Learned estimates of DFT results for known or invented materials:

[ML-r²SCAN] Sr3Ce3NpN8 (R-3m, No. 166): bulk modulus B0 = 114 GPa